Estimates from a network trained on simulations (not calculations).

melt-quenched amorphous S86Si8Te6 was studied in an ML model of a learned potential, where its density equals 2.17 g/cc.

Within an ML model of a learned potential, melt-quenched amorphous Ga16S20Se39Si13Te12 is found to have a density of 3.76 g/cc.

Within an ML model of a learned potential, melt-quenched amorphous Mg0.85Si0.09Sr0.06O1.09 is found to have a density of 3.05 g/cc.

Within an ML model of a learned potential, melt-quenched amorphous Si0.88Ta0.12OxNy (N/(N+O) = 0.29) is found to have a density of 3.23 g/cc.

melt-quenched amorphous As27Ge20S27Se26 was studied in an ML model of a learned potential, where its density equals 3.64 g/cc.

melt-quenched amorphous Ga28Ge17Se15Si12Te28 was studied in an ML model of a learned potential, where its density equals 4.73 g/cc.

melt-quenched amorphous Y0.47Ge0.38Ta0.15O1.84 was studied in an ML model of a learned potential, where its density equals 5.12 g/cc.

Within an ML model of a learned potential, melt-quenched amorphous S28Sb29Se43 is found to have a density of 4.54 g/cc.

melt-quenched amorphous Ge15Si11Te74 was studied in an ML model of a learned potential, where its density equals 5.01 g/cc.

Within an ML model of a learned potential, melt-quenched amorphous Si0.85Sr0.15OxNy (N/(N+O) = 0.17) is found to have a density of 2.75 g/cc.

Within an ML model of a learned potential, melt-quenched amorphous Ga17Ge34S49 is found to have a density of 3.62 g/cc.

Within an ML model of a learned potential, amorphous As66S29Se5 is found to have a density of 3.76 g/cc.

melt-quenched amorphous Ge29Se64Si7 was studied in an ML model of a learned potential, where its density equals 3.93 g/cc.

amorphous Al71Ta23Sb6 oxide was studied in an ML model of a learned potential, where its density equals 4.51 g/cc.

melt-quenched amorphous Si0.45Al0.32Sc0.23O1.725 was studied in an ML model of a learned potential, where its density equals 2.71 g/cc.

melt-quenched amorphous Si6Te94 was studied in an ML model of a learned potential, where its density equals 5.60 g/cc.

Within an ML model of a learned potential, amorphous Al86Si14 oxide is found to have a density of 2.85 g/cc.

Within an ML model of a learned potential, amorphous Ga15Ge14Te49Se22 is found to have a density of 5.07 g/cc.

melt-quenched amorphous As69S14Si17 was studied in an ML model of a learned potential, where its density equals 3.72 g/cc.

Within an ML model of a learned potential, melt-quenched amorphous As28Ge12S60 is found to have a density of 2.82 g/cc.

melt-quenched amorphous As6Ga10Te84 was studied in an ML model of a learned potential, where its density equals 5.62 g/cc.

Within an ML model of a learned potential, amorphous Al51Ta34Si15 oxide is found to have a density of 4.57 g/cc.

Within an ML model of a learned potential, melt-quenched amorphous Si0.41Sr0.33Al0.17Ta0.09O1.63 is found to have a density of 3.74 g/cc.

melt-quenched amorphous La0.57Si0.34Al0.09O1.67 was studied in an ML model of a learned potential, where its density equals 4.91 g/cc.

Within an ML model of a learned potential, melt-quenched amorphous Si0.78Sc0.12Y0.1O1.89 is found to have a density of 2.60 g/cc.

amorphous As45Si9Te34S12 was studied in an ML model of a learned potential, where its density equals 4.50 g/cc.

melt-quenched amorphous As7Se33Si12Te48 was studied in an ML model of a learned potential, where its density equals 4.62 g/cc.

Within an ML model of a learned potential, amorphous Si53Al40Ti7 oxide is found to have a density of 2.44 g/cc.

melt-quenched amorphous As35S31Sb11Se23 was studied in an ML model of a learned potential, where its density equals 3.89 g/cc.

amorphous As70Al28Ti2 oxide was studied in an ML model of a learned potential, where its density equals 3.29 g/cc.

Within an ML model of a learned potential, melt-quenched amorphous Si0.52Ta0.28Al0.2OxNy (N/(N+O) = 0.35) is found to have a density of 4.39 g/cc.

melt-quenched amorphous As24Ge3Se67Si6 was studied in an ML model of a learned potential, where its density equals 3.97 g/cc.